Neural-network predictions for real and hypothetical materials

Ca(001)/GeO₂(100) (rutile type) by ML-r²SCAN+rVV10 (remark: this method failed a lab check) → interfacial work of separation 3.0 J/m²
amorphous SiO₂/HfO₂ with a mixed-oxide dipole layer (75% Ge, 25% Ga) by ML-r²SCAN (remark: a learned potential made the glass; this method failed a lab check; the HfO2 is largely crystalline) → ΔV_th -0.01 V
Cc Cu2GeS3(010) on I-42d CuInS2(110) by ML-r²SCAN+rVV10 with HSE06 band edges → valence band offset (film relative to the substrate) 0.4 eV
V₃Pd in contact with AlGaSb₂(001) by ML-r²SCAN → interface energy E_int 0.7 J/m²
monoclinic Tl₂YNpCl₈ (space group No. 10) by ML-HSE → predicted bandgap 3.6 eV
crystalline Mo3Mg on amorphous SiO2 by ML-r²SCAN (remark: a learned potential made the glass) → rigid work of separation 1.8 J/m²
Pd(001)/Ta-terminated TaN(0001) (tungsten carbide type) by ML-r²SCAN+rVV10 (remark: this method failed a lab check) → interfacial work of separation 5.9 J/m²
triclinic Sr₂Mg₇Cl₉F₉ (space group No. 2) by ML-HSE → optical dielectric constant 2.5
monoclinic GeSn₂Al(111) slab (space group No. 12) by ML-r²SCAN+rVV10 → E_surf 0.8 J/m²
rhombohedral BaBiO₃ (space group No. 148) by ML-r²SCAN → electron band mass 0.26 m0
triclinic KCdGeSb₂(100) slab (space group No. 2) by ML-r²SCAN+rVV10 → E_surf 0.3 J/m²
Al6Se7 (space group P21/m) by ML-GGA-PBEsol → ΔH_f -0.7 eV per atom